Surrogate-model predictions

LaZn(110) (Pm-3m)/ZnSnF6(01-12) (R-3) by surrogate r2SCAN+rVV10 (remark: this method failed a lab check: work of separation) → separation work 3.47 J/m²
RbTbSe2(0001) (R-3m)/GaSe(0001) (P-6m2) by surrogate r2SCAN+rVV10 → separation work 0.19 J/m²